Machine-learning estimates (not simulated directly):

According to ML-r²SCAN+U, Na$_2$BaMn(PO$_4$)$_2$ (space group P$\bar{3}$m1) has a m$_h$* of 5.4 m_0.
According to ML-r²SCAN, C$_8$H$_{15}$N$_5$O$_8$ (space group P$\bar{1}$) has a m$_h$* of 14.8 m_0.
At the ML-r²SCAN level, La2Ti2AsO7 (space group I4/mmm) shows a G-modulus of 58 GPa.
According to ML-r²SCAN, Be$_2$Si$_3$O$_8$(101) surface (space group C2) has an E$_{vac}$ − E$_{VBM}$ of 7.76 eV.
At the ML-r²SCAN+rVV10 level, GaO (space group P6$_3$/mmc) (temp. 300 K) shows an isotopically pure lattice thermal conductivity of 47 W/mK.
At the ML-r²SCAN+rVV10 level, InSb$_2$O$_6$ (space group P$\bar{3}$1m) shows a ΔH$_f$ of -1.55 eV/atom.
At the ML-r²SCAN with HSE06 band edges level, Y5Sn3 on β-Ga2O3(-201) (remark: this method failed a lab check) shows an n-type Schottky barrier of -0.20 eV.
According to an ML model of a dielectric-dependent hybrid + SOC, the interface of KTa$_{0.5}$Nb$_{0.5}$O$_3$ with Sr$_{0.5}$Pb$_{0.5}$Sn$_{0.75}$Ge$_{0.25}$O$_3$ (substrate: PrScO$_3$(001)) (remark: this method failed a lab check) has a conduction band offset of Sr$_{0.5}$Pb$_{0.5}$Sn$_{0.75}$Ge$_{0.25}$O$_3$ with respect to KTa$_{0.5}$Nb$_{0.5}$O$_3$ of 0.14 eV.
According to ML-r²SCAN+rVV10, K$_2$ThSe$_3$ (space group C2/m) has a m$_h$* of 2.76 m_0.
At the ML-r²SCAN+U+rVV10 level, MoCl$_3$ (space group P6$_3$/mcm) (remark: without LO-TO splitting) shows a maximum zone-center phonon frequency (no LO-TO splitting) of 340 cm^-1.
According to ML-r²SCAN, MgRhTe$_2$ (space group Cmcm) has an unscreened plasma frequency of 3.01 eV.
According to ML-r²SCAN and r²SCAN+rVV10, SrCd$_2$As$_2$ (space group P$\bar{3}$m1) has a static relative permittivity of 19.0.